# Properties predicted by machine learning for possibly hypothetical materials (not simulated directly)

We ran ML-r2SCAN meta-GGA on Ni2CuZn in Pmma and found that its plasma frequency is 5.30 eV.